Rough figures, taken from calculations and perturbed at random

{"compound": "4H-SiC", "system": "Mg_Si-P_Si pair", "method": "approximate HSE06", "+1/0 charge-state transition energy above the VBM [eV]": -0.09}